Surrogate-model predictions

Within surrogate r²SCAN+rVV10, the TiGe2(111) (Fddd)/TiIr3(100) (Pm-3m) interface is found to have a work of separation W_sep of 4.37 J m-2.
Within surrogate r²SCAN+rVV10, the Bi2Ir2O7(110) (Fd-3m)/Ni3Ge(110) (Pm-3m) interface is found to have a work of separation W_sep of 3.32 J m-2.
P42/mnm IrO2(100) on Fm-3m SrSe(100) was studied in surrogate r²SCAN+rVV10 (remark: this method failed a lab check: work of separation), where its work of separation W_sep equals 0.99 J m-2.
Within surrogate r²SCAN+rVV10, the YPt2(111) (Fd-3m)/Tm(0001) (P63/mmc) interface is found to have a work of separation W_sep of 3.89 J m-2.
the Nb3B2(100) (P4/mbm)/Hf2Si(101) (I4/mcm) interface was studied in surrogate r²SCAN+rVV10, where its work of separation W_sep equals 4.16 J m-2.
the MoO2(010) (P21/c)/GaPO4(0001) (P3121) interface was studied in surrogate r²SCAN+rVV10 (remark: this method failed a lab check: work of separation), where its work of separation W_sep equals 1.52 J m-2.
the CeO2(111) (Fm-3m)/PbTiO3(100) (P4mm) interface was studied in surrogate r²SCAN+rVV10, where its work of separation W_sep equals 1.32 J m-2.
the TiRe(111) (Pm-3m)/NdCd(100) (Pm-3m) interface was studied in surrogate r²SCAN+rVV10, where its work of separation W_sep equals 3.66 J m-2.
Pm-3n Nb3Au(110) on R-3m Sb(0001) was studied in surrogate r²SCAN+rVV10, where its work of separation W_sep equals 2.72 J m-2.
Within surrogate r²SCAN+rVV10, P63/mmc Be(0001) on Pnnm RuAs2(010) (remark: this method failed a lab check: work of separation) is found to have a work of separation W_sep of 2.16 J m-2.
the Cu(111) (Fm-3m)/AgInSe2(101) (I-42d) interface was studied in surrogate r²SCAN+rVV10 (remark: this method failed a lab check: work of separation), where its work of separation W_sep equals 1.46 J m-2.
Within surrogate r²SCAN+rVV10, the MgAl2O4(100) (Fd-3m)/NaBr(110) (Fm-3m) interface is found to have a work of separation W_sep of 0.83 J m-2.